Surrogate-model predictions

monoclinic HfO$_{2}$, P$_\text{O}$-Sn$_\text{Hf}$ pair by ML-predicted HSE06 (remark: shallow levels aren't counted) -> E(7+/5+) - E$_{VBM}$ 0.91 eV